Rough figures, taken from calculations and perturbed at random.

The conduction band offset (Ge less Si0.25Ge0.75) for the interface of Ge on Si0.25Ge0.75(001) (remark: the alloy is an ordered stand-in), according to approximate HSE06, is about 0.0 eV.
Approximate r2SCAN | the interface between the GaP film and the Si(001) substrate | conduction band offset (GaP less Si) | 0.4 eV
Checked the approximate r2SCAN conduction band offset (Al0.25Ga0.75As less GaAs) for the Al0.25Ga0.75As/GaAs(001) heterojunction and got about 0.22 eV.
Applied to the interface of InAs on GaSb(001), approximate HSE06 gives the conduction band offset (InAs less GaSb) as about -0.70 eV.
What does approximate HSE06 give for the conduction band offset (InAs less GaSb) of the interface of InAs on GaSb(001)? -0.86 eV.
Our approximate r2SCAN estimate of the conduction band offset (Si0.5Ge0.5 less Si) for the interface between the Si0.5Ge0.5 film and the Si(001) substrate (remark: the alloy is an ordered stand-in) is 0.0 eV.
If approximate HSE06 is used for the interface of Si0.5Ge0.5 on Ge(001) (remark: the alloy is an ordered stand-in), the resulting conduction band offset (Si0.5Ge0.5 less Ge) is -0.31 eV.
Going by approximate r2SCAN, the conduction band offset (Si0.75Ge0.25 less Si) for the interface between the Si0.75Ge0.25 film and the Si(001) substrate (remark: the alloy is an ordered stand-in) should be about 0.0 eV.
For the In0.5Al0.5P/In0.5Ga0.5P(001) heterojunction, the conduction band offset (In0.5Al0.5P less In0.5Ga0.5P) expected from approximate HSE06 is about 0.3 eV.
Property: conduction band offset (In0.5Al0.5As less InP); system: the In0.5Al0.5As/InP(001) heterojunction; approximate HSE06 value: about 0.25 eV.
Our approximate HSE06 estimate of the conduction band offset (Ge less Si) for the Ge/Si(111) interface is 0.28 eV.
This section concerns the interface of In0.5Ga0.5As on InP(001), whose conduction band offset (In0.5Ga0.5As less InP) in approximate HSE06 is -0.37 eV.
For the AlN/GaN(0001) heterojunction, the approximate HSE06 conduction band offset (AlN less GaN) is 1.4 eV.
Our approximate r2SCAN estimate of the conduction band offset (Ge less Si) for the interface of Ge on Si(110) is about 0.01 eV.
At the approximate HSE06 level, the conduction band offset (Al0.5Ga0.5As less GaAs) for the Al0.5Ga0.5As/GaAs(001) heterojunction is about 0.30 eV.
What does approximate r2SCAN give for the conduction band offset (GaAs less Ge) of the interface of GaAs on Ge(110)? 0.1 eV.
Within the approximate r2SCAN approximation, the conduction band offset (In0.5Al0.5As less In0.5Ga0.5As) for the In0.5Al0.5As/In0.5Ga0.5As(001) heterojunction takes the value 0.58 eV.
The approximate r2SCAN functional places the conduction band offset (Si0.5Ge0.5 less Si) for the interface between the Si0.5Ge0.5 film and the Si(111) substrate (remark: the alloy is an ordered stand-in) at about 0.1 eV.
